La-Mg-Pd compound LaMgPd (No. 189) by ML-r2SCAN => ρλ product along the least favorable axis 24 ×10⁻¹⁶ Ω m²
CaHf<sub>5</sub>VAuN<sub>5</sub> (No. 139) by ML-r2SCAN => ρλ product along the least favorable axis 76 ×10⁻¹⁶ Ω m²
strontium palladium nickel arsenide (Sr<sub>2</sub>PdNi<sub>3</sub>As<sub>4</sub>) (No. 115) by ML-r2SCAN => ρλ product along the least favorable axis 34 ×10⁻¹⁶ Ω m²
Ca-Y-In compound CaYIn<sub>3</sub> (No. 63) by ML-r2SCAN => ρλ product along the least favorable axis 57 ×10⁻¹⁶ Ω m²
calcium titanium platinum germanide (Ca<sub>2</sub>TiPt<sub>3</sub>Ge<sub>4</sub>) (No. 115) by ML-r2SCAN => ρλ product along the least favorable axis 61 ×10⁻¹⁶ Ω m²
Sr-Mg-Au compound Sr<sub>3</sub>MgAu (No. 63) by ML-r2SCAN => ρλ product along the least favorable axis 27 ×10⁻¹⁶ Ω m²
Co-Sn compound CoSn<sub>3</sub> (No. 65) by ML-r2SCAN => ρλ product along the least favorable axis 29 ×10⁻¹⁶ Ω m²
Ca-Rh-Pt compound Ca<sub>6</sub>RhPt (No. 163) by ML-r2SCAN => ρλ product along the least favorable axis 38 ×10⁻¹⁶ Ω m²